- Sc2Zr2Os2PdPtSb4 [R3m, #160]: ML-r²SCAN formation energy -0.91 eV/atom
- CrFe3O6 [R3, #146]: ML-r2SCAN+U formation energy -1.84 eV/atom
- Ca2Cu3Ga [P63/mmc]: ML-r²SCAN formation energy -0.23 eV/atom
- ZnPdO3 [C2/m, #12]: ML-r2SCAN+rVV10 formation energy -0.96 eV/atom
- SrPd4Ge4 [I4/m, #87]: ML-r²SCAN formation energy -0.50 eV/atom
- La4Ga5Ge2 [P2/m, #10]: ML-r²SCAN formation energy -0.74 eV/atom
- SrAg2S2 [I41/amd, #141]: ML-r²SCAN formation energy -1.04 eV/atom
- ErScCu [Pnma]: ML-r²SCAN formation energy -0.20 eV/atom